Estimates from a network trained on simulations:

crystal; functional; remark; predicted band gap (tail states excluded) [eV]
amorphous Sb29Te71; ML-HSE06; a learned potential made the glass; 1.10